Estimated by a model fitted to DFT

| Formula | Space group | System | Functional | Result |
|---|---|---|---|---|
| Ga1 N1 | - | carbon–cobalt complex (C$_{\mathrm{i}}$–Co$_{\mathrm{i}}$) | ML-HSE06 hybrid DFT | pair binding energy for n-type limit, E$_{F}$ = E$_{c}$ (> 0 is attractive) 1.63 eV |
| corundum (Al$_{2}$O$_{3}$) | - | vacancy–lithium complex (V$_{\mathrm{O}}$–Li$_{\mathrm{i}}$) | surrogate HSE06 hybrid DFT | pair binding energy for (V$_{\mathrm{O}}$-Li$_{\mathrm{i}}$)$^{-}$ from V$_{\mathrm{O}}^{0}$ + Li$_{\mathrm{i}}^{-}$ (> 0 is attractive) 2.55 eV |
| β-Ga$_{2}$O$_{3}$ | C2/m | cadmium–strontium complex (Cd$_{\mathrm{Ga}}$–Sr$_{\mathrm{Ga}}$) | ML-predicted HSE06 hybrid DFT | pair binding energy for (Cd$_{\mathrm{Ga}}$-Sr$_{\mathrm{Ga}}$)$^{+}$ from Cd$_{\mathrm{Ga}}^{0}$ + Sr$_{\mathrm{Ga}}^{+}$ (> 0 is attractive) 0.43 eV |
| Si | - | bismuth–potassium complex (Bi$_{\mathrm{Si}}$–K$_{\mathrm{i}}$) | surrogate HSE06 hybrid DFT | pair binding energy for (Bi$_{\mathrm{Si}}$-K$_{\mathrm{i}}$)$^{0}$ from Bi$_{\mathrm{Si}}^{0}$ + K$_{\mathrm{i}}^{+}$ + e⁻ (> 0 is attractive) 0.11 eV |